Estimated by a model fitted to DFT

[surrogate HSE06] zinc-blende InP, gallium atom occupying an indium site next to lithium on the indium site (remark: shallow levels aren't counted): energy of the -1/-2 transition above the valence band top = 0.45 eV